Surrogate-model predictions

| Crystal | Theory | Remark | Separation work [J m-2] |
|---|---|---|---|
| face-centered cubic Pb(111) grown on wurtz-stannite Cu2MgSiSe4(110) | ML-r2SCAN+rVV10 | this method failed a lab check: work of separation | 0.39 |